Learned estimates of DFT results for known or invented materials (not calculations).

formula & space group & functional & remark & result \\
\hline
Ca6Mg23Cd & Fm-3m & ML-r2SCAN, quasi-harmonic to first order & - & α_V/3 at 300 K (r2SCAN) 18.7 ppm/°C \\
Re(0001) deposited on KBr(001) & - & ML-r2SCAN+rVV10 & this method failed a lab check & work of separation 0.47 J/m2 \\